Surrogate-model predictions for materials that may not exist.

| compound | space group | method | result |
|---|---|---|---|
| Zn2TiSiN4 | I-4 | ML-r2SCAN meta-GGA | r2SCAN-calculated ε_inf 6.16 |
| ZnBePN3 | Cc | ML-HSE06 with spin-orbit coupling where it matters, over all directions | electron effective mass 0.54 m_e |